Estimates, from a fitted model

ML-estimated band-gap energy [electronvolts]:
B0.9989Fe0.0011N | 5.95
P4/nmm YBr0.03Cl0.97O | 6.06
Cs2SnSi0.12Ge2.88O9 | 4.50
Lu2Na2O7Tm2 | 5.30
C2/m Y0.96Gd0.04Cl3 | 6.18
Sn3NaCs3S8 | 2.84
Aea2 Y4AlSbS9 | 2.22
P-62c AuAlBaS3F2 | 2.36
Dy2WS5 | 1.00
Rb6ZnS4 | 3.00
Li0.5Na0.5ZnN | 1.76
Ca3As0.96P0.04N | 1.45
Ba0.99Eu0.01Mn2As2 | 0.82
Sr3Si2Au6O16 | 2.40
InAgTe2O8 | 2.54
Mg0.02Zn0.98O | 3.32
Pb0.88Sn0.12Te | 0.19
Sr2Gd0.92Ce0.08InS5 | 2.81
BaCo2P4O14 | 2.84
Pb0.7Ba0.3O | 2.76
Sr2HN | 1.88
Pb0.5Ge0.5Se | 0.79
Ga3InB4O12 | 5.31
SnTe0.82S0.18 | 0.30